Estimated by a model fitted to DFT

* α-quartz SiO2, single Re atom replacing Si in the first coordination shell of substitutional P on the O site: ML-estimated HSE06 binding energy in the neutral charge state 3.02 eV
* sinoite (Si2N2O), F_O-Sb_Si complex: estimated HSE06 neutral complex dissociation energy 4.47 eV
* bixbyite In2O3 in Ia-3, S-on-O substitution paired with the Sb_In substitutional defect at nearest-neighbour distance: ML-predicted HSE06 E_B (neutral) 0.03 eV
* rutile SnO2, Si on O's site next to interstitial Co: surrogate HSE06 binding energy (positive if they attract) (Si_O(0) + Co_i(+1) → Si_O–Co_i(+1)) 1.56 eV
* wurtzite AlN, Cl_N-W_Al complex: ML-HSE06 binding energy (positive if they attract) (Cl_N(+2) + W_Al(+3) → Cl_N–W_Al(+5)) -2.62 eV
* Hf0.5Zr0.5O2 in hafnia's polar orthorhombic form, with Hf and Zr in alternate (001) planes, one C atom in an interstitial position directly beside one Cd atom in place of a host Hf atom: ML-estimated HSE06 energy released by the reaction Cd_Hf(-2) + C_i(0) → Cd_Hf–C_i(-2) 0.71 eV
* α-SnO, P on O's site next to S on O's site: surrogate HSE06 pair binding energy for a Fermi level at the valence band's top 0.74 eV
* α-Al2O3 in R-3c, complex of a Ni_Al substitution and a V_O vacancy: ML-predicted HSE06 binding energy in the neutral charge state 3.45 eV
* zinc-blende CdTe, O atom at an interstitial site beside In substituting for Cd: ML-estimated HSE06 stabilization energy of the pair in In_Cd(+1) + O_i(0) → In_Cd–O_i(+1) 0.12 eV
* rutile (TiO2), nearest-neighbor pair of Sr at a Ti site and Al on the Ti site: ML-HSE06 Fermi-level-dependent binding energy at the host's own trapped hole's level 0.66 eV
* polar orthorhombic HfO2, Lu on Hf's site next to interstitial Be: ML-predicted HSE06 stabilization energy of the pair in Lu_Hf(-1) + Be_i(-2) → Lu_Hf–Be_i(-3) 0.02 eV
* ZB GaAs, nearest-neighbour configuration of the Na_Ga substitutional defect and the Sc_Ga substitutional defect: surrogate HSE06 energy gain upon Na_Ga(-2) + Sc_Ga(0) → Na_Ga–Sc_Ga(-2) -0.02 eV
* wurtzite GaN, nearest-neighbour pair of the V_Ga defect and Ga at a site normally held by N: surrogate HSE06 binding energy of the pair in charge state 0 6.17 eV
* quartz-type GeO2, Mo at a site normally held by Ge paired with Y occupying one Ge site at nearest-neighbour distance: ML-HSE06 binding energy (positive if they attract) (between neutral defects) 2.56 eV
* beta-Si3N4, nearest-neighbour configuration of K at an interstitial site and C substituting for Si: ML-predicted HSE06 binding energy (positive if they attract) (C_Si(-2) + K_i(-1) → C_Si–K_i(-3)) 2.87 eV
* diamond-cubic Ge in Fd-3m, Ag_Ge-N_i pair: estimated HSE06 binding energy, neutral complex from neutral partners 1.27 eV
* In0.5Ga0.5As, with In and Ga in alternate (001) planes (the real alloy is mostly random), 1NN complex of Ge on the In sublattice with Ta on the Ga sublattice: ML-HSE06 equilibrium binding energy at the conduction band's bottom 0.05 eV
* bixbyite Y2O3, 1NN complex of C occupying one Y site with I on the O sublattice: ML-HSE06 fixed-charge binding energy (q = +2) 1.71 eV
* β-Ga2O3, nearest-neighbor pair of an I_O substitution and a Be_Ga substitution: ML-HSE06 binding energy of the 0 complex 1.51 eV
* 4H-SiC in P63mc, Be on Si's site next to interstitial Cr: ML-estimated HSE06 equilibrium binding energy at mid-gap 2.75 eV
* hexagonal La2O3, As-on-O substitution in the first coordination shell of the H interstitial: ML-predicted HSE06 association energy for As_O(+5) + H_i(+1) → As_O–H_i(+6) -0.37 eV
* crystalline InGaZnO4, with Ga and Zn ordered in rows, nearest-neighbor pair of the zinc vacancy and a Hf_Ga substitution: ML-HSE06 binding energy (positive if they attract) (Fermi level at mid-gap) 1.01 eV
* bulk 2H-WSe2, complex of Te in place of one Se atom and a V_W vacancy: surrogate HSE06 binding energy evaluated at the conduction band's bottom 0.54 eV
* cuprite (Cu2O), Si_Cu-N_i pair: ML-HSE06 binding energy (attraction positive) for Si_Cu(+1) + N_i(0) → Si_Cu–N_i(+1) 0.83 eV